Estimates, from a fitted model

ML-estimated average atomic volume [Å³]
LiAuI4O12 | 14.92
Ca5B3ClO9 | 13.13
In2NaNbO6 | 12.15
Ba2Mn2P3 (space group C2/m) | 24.2
Dy2CoAl4Ge2 | 18.41
CoBr3 | 26.4
Zr3SeO9 | 12.20
NaLaTe2O8 | 13.77
Cs1.84K0.16Na2B10O17 | 12.42
Ca2PBr | 27.1
CrAg4H7N2O2F2 | 10.60
Rb4LiTe4H3O16 | 14.95
Ta2Zn7WO14 | 11.37
YB5ClO11 | 12.73
Sr3(GaO3)As | 19.59
Zn4GeSe6 | 23.3
BaGa12Ru4 | 17.58
TbMn4As12 | 18.32
CeMoCl0.9Br0.1O4 | 16.42
NaY(Hf2Se5)2 | 25.1
Sr2Sm5H2O11 | 13.75
CeCu2.2Si0.9Ge1.1 | 17.05
Nd3GaCl3 | 27.8
Pb2GeO3Br2 | 21.4
AgErO2 | 15.92
BrC6F4NNa2 | 14.50
SiH8Ag2NOF5 | 10.40
Ce2Mg2GaN3Cl4 | 18.52
Eu3Ge6Pt8 | 18.50
BInTe4Zn | 28.6
Ta2Zn2S4O15 | 13.12
RbFe(GeO3)2 | 14.45